| formula | symmetry | theory | √⟨v_F²⟩ [×10⁵ m/s] |
|---|---|---|---|
| PdTeO2 | P2/c, no. 13 | ML-DFT-r2SCAN | 4.62 |
| Pd3La | R3, no. 146 | ML-DFT-r2SCAN | 4.83 |
| Ca10Ga2Ge3Ir6Ru4 | C2/c | ML-DFT-r2SCAN | 2.77 |
| Zn3CoLa2Ge4 | P-4m2, no. 115 | ML-DFT-r2SCAN | 4.31 |
| Rh2AsO4 | P-1, no. 2 | ML-DFT-r2SCAN | 2.73 |
| LaInGa | P-6m2 | ML-DFT-r2SCAN | 5.51 |
| Au6Pt3Pd9Zr2Y6 | R-3m, no. 166 | ML-DFT-r2SCAN | 4.37 |
| In2BaSe3 | P-3m1, no. 164 | ML-r2SCAN+rVV10 | 4.71 |
| BiNi5Y12 | Immm, no. 71 | ML-DFT-r2SCAN | 1.73 |
| Cu3SrAs2 | C2/m, no. 12 | ML-DFT-r2SCAN | 4.67 |
| Ce5W2O12 | C2/m | ML-DFT-r2SCAN | 0.583 |
| Pb3PtPr5 | P63/mcm, no. 193 | ML-DFT-r2SCAN | 2.35 |